According to ML-PBEsol, ThAl16Co4Cu (P4/mmm) has a ρ(300 K) of 27.8 μΩ-cm.